{"compound": "Sn/Si₁₋ₓGeₓ (x = 0.5) heterostructure on a (110) GaAs substrate", "method": "ML-HSE06+SOC", "remark": "this method failed a lab check", "hole barrier from the first layer into the second [eV]": 0.60}
{"compound": "CsKCo₂Te₂S₆", "space_group": "I-4m2", "method": "ML-HSE06", "estimated band gap [eV]": 2.11}
{"compound": "LaRh₅", "space_group": "P6/mmm", "method": "ML-r2SCAN", "remark": "without LO-TO splitting", "top optical phonon [cm-1]": 256}
{"compound": "amorphous Al61La17Hf13Zr9 oxide", "method": "ML-r2SCAN with HSE06's shift", "remark": "a learned potential made the glass; this method failed a lab check", "estimated Tauc gap [eV]": 5.80}
{"compound": "Si₁₋ₓGeₓ (x = 0.96875)/InₓGa₁₋ₓAs (x = 0.4375) heterostructure on a (001) GaAs substrate", "method": "ML-HSE06+SOC", "remark": "this method failed a lab check", "hole barrier from the first layer into the second [eV]": 0.37}
{"compound": "VGe2 on CdSe(0001)", "method": "ML-r2SCAN", "interface energy [J/m²]": 0.94}
{"compound": "InₓAl₁₋ₓP (x = 0.875)/GaAs₁₋ₓSbₓ (x = 0.4375) heterostructure on a (001) GaAs₀.₆₂₅Sb₀.₃₇₅ substrate", "method": "ML-HSE06+SOC", "remark": "this method failed a lab check", "electron barrier from the first layer into the second [eV]": -0.01}
{"compound": "α-Ta (110)/tetragonal AgAlSe₂ (101) interface, coincidence cell 2", "method": "ML-r2SCAN+rVV10 with HSE06 band edges", "remark": "this method failed a lab check", "electron barrier [eV]": 0.61}
{"compound": "SrY3HfN5", "space_group": "Ima2", "method": "ML-r2SCANh", "remark": "without LO-TO splitting", "top optical phonon [cm-1]": 677}
{"compound": "MgTa₂F₁₂", "space_group": "I-4", "method": "ML-HSE06", "estimated band gap [eV]": 8.25}
{"compound": "K₄Rb₂Na₃P₃", "space_group": "P2₁/c", "method": "ML-r2SCAN+rVV10, quasi-harmonic to first order", "mean linear thermal expansion at 300 K by r2SCAN [10⁻⁶/K]": 33.0}
{"compound": "GeSn(BO₃)₂", "space_group": "Cc", "method": "ML-r2SCAN", "mean electron mass [m_e]": 1.34}